crystal  space group  theory  estimated band gap [eV]
Bi₅C₈  F4̄3m, No. 216  ML-HSE  0.00
Sr3BiRhO6  R-3c  ML-DD-r2SCANH with spin-orbit coupling  3.28